Surrogate-model predictions

At the ML-r2SCAN+rVV10 level, a film of LaCuO<sub>2</sub> (01-12) on RbN<sub>3</sub> (001) shows a work of interfacial separation of 0.53 J/m2.

At the ML-r2SCAN+rVV10 level, a film of SnF<sub>4</sub> (001) on OsAs<sub>2</sub> (101) shows a work of interfacial separation of 0.63 J/m2.

According to ML-r2SCAN+rVV10, I4/m Nb4N5(001) on P42/mnm MoO2(001) has a work of interfacial separation of 2.66 J/m2.

At the ML-r2SCAN+rVV10 level, a film of ZrTe (10-10) on BaCu<sub>2</sub>S<sub>2</sub> (001) (remark: this method failed a lab check: work of separation) shows a work of interfacial separation of 0.6 J/m2.

At the ML-r2SCAN+rVV10 level, a film of ZrGe (001) on ZrGeTe<sub>4</sub> (010) (remark: this method failed a lab check: work of separation) shows a work of interfacial separation of 0.84 J/m2.

According to ML-r2SCAN+rVV10, a film of SnSe<sub>2</sub> (0001) on YPO<sub>4</sub> (100) has a work of interfacial separation of 0.28 J/m2.

At the ML-r2SCAN+rVV10 level, P-62m SrAs(10-10) on Fm-3m Li2Se(110) shows a work of interfacial separation of 0.82 J/m2.

At the ML-r2SCAN+rVV10 level, a film of Mo<sub>2</sub>GaC (10-10) on Ir (110) shows a work of interfacial separation of 3.49 J/m2.

At the ML-r2SCAN+rVV10 level, Cmcm SrSn(111) on Pm-3m NdCd(110) shows a work of interfacial separation of 1.52 J/m2.

According to ML-r2SCAN+rVV10, a film of KCl (100) on SiC<sub>2</sub>N<sub>4</sub> (100) has a work of interfacial separation of 0.42 J/m2.

According to ML-r2SCAN+rVV10, a film of Ti<sub>3</sub>SiC<sub>2</sub> (10-12) on Na (100) has a work of interfacial separation of 1.15 J/m2.

According to ML-r2SCAN+rVV10, P4/mbm YB4(001) on Pnnm PtO2(110) (remark: this method failed a lab check: work of separation) has a work of interfacial separation of 5.5 J/m2.

According to ML-r2SCAN+rVV10, a film of bcc W (110) on Sr<sub>3</sub>V<sub>2</sub>O<sub>8</sub> (01-12) (remark: this method failed a lab check: work of separation) has a work of interfacial separation of 1.15 J/m2.

According to ML-r2SCAN+rVV10, P63/mmc Mg(0001) on Pm-3m VRh3(111) has a work of interfacial separation of 3.2 J/m2.

At the ML-r2SCAN+rVV10 level, a film of SrPd<sub>5</sub> (10-10) on Nb<sub>3</sub>Au (110) shows a work of interfacial separation of 4.8 J/m2.

At the ML-r2SCAN+rVV10 level, a film of Si<sub>3</sub>Ge (112) [diamond structure (110)] on TlBr (110) shows a work of interfacial separation of 0.81 J/m2.

At the ML-r2SCAN+rVV10 level, a film of Al<sub>4</sub>C<sub>3</sub> (0001) on Bi<sub>2</sub>Se<sub>3</sub> (0001) shows a work of interfacial separation of 0.41 J/m2.

According to ML-r2SCAN+rVV10, a film of CuCl (110) on RbLaO<sub>2</sub> (10-14) has a work of interfacial separation of 0.63 J/m2.

At the ML-r2SCAN+rVV10 level, a film of Cu<sub>3</sub>Au (111) on HfB<sub>2</sub> (10-11) shows a work of interfacial separation of 3.21 J/m2.

At the ML-r2SCAN+rVV10 level, a film of NbB<sub>2</sub> (10-11) on MoSi<sub>2</sub> (101) shows a work of interfacial separation of 3.76 J/m2.

At the ML-r2SCAN+rVV10 level, a film of W<sub>5</sub>Si<sub>3</sub> (101) on tetragonal MoO<sub>2</sub> (100) shows a work of interfacial separation of 2.71 J/m2.

According to ML-r2SCAN+rVV10, Cmcm ZrSi2(001) on Fm-3m Pt(111) has a work of interfacial separation of 4.71 J/m2.

According to ML-r2SCAN+rVV10, Cmcm FeAl6(001) on Pnnm FeAs2(010) (remark: this method failed a lab check: work of separation) has a work of interfacial separation of 2.05 J/m2.

According to ML-r2SCAN+rVV10, Zn(0001) on TaSi2(0001) (C40 structure) (remark: this method has passed no lab check, and failed one on pairs that react) has a work of separation (WoS) of 2.19 J/m2.

According to ML-r2SCAN+rVV10, a film of SrPd<sub>5</sub> (10-10) on Ti<sub>5</sub>Al<sub>2</sub>C<sub>3</sub> (0001) has a work of interfacial separation of 5.05 J/m2.

At the ML-r2SCAN+rVV10 level, the ScPO<sub>4</sub> (100)–Zn (0001) interface (remark: this method failed a lab check: a work of adhesion's change between two substrates) shows a work of separation (WoS) of 0.46 J/m2.

According to ML-r2SCAN+rVV10, a film of Nb<sub>5</sub>B<sub>6</sub> (010) on CaWO<sub>4</sub> (101) (remark: this method failed a lab check: work of separation) has a work of interfacial separation of 1.45 J/m2.

At the ML-r2SCAN+rVV10 level, a film of PdF<sub>4</sub> (100) on Ca<sub>3</sub>BN<sub>3</sub> (110) shows a work of interfacial separation of 4.92 J/m2.

According to ML-r2SCAN+rVV10, Fm-3m Co2FeAl(110) on R-3m NaInSe2(10-14) (remark: this method failed a lab check: work of separation) has a work of interfacial separation of 1.26 J/m2.

According to ML-r2SCAN+rVV10, a film of LaSb (100) on PtS<sub>2</sub> (0001) (remark: this method failed a lab check: work of separation) has a work of interfacial separation of 0.65 J/m2.

According to ML-r2SCAN+rVV10, a film of Re (10-10) on FePt (001) has a work of interfacial separation of 5.31 J/m2.

At the ML-r2SCAN+rVV10 level, Zr(0001) on La-ended La2SiO5(010) (X1 oxyorthosilicate structure) (remark: this method failed a lab check: a work of adhesion's change between two substrates) shows a work of separation (WoS) of 1.89 J/m2.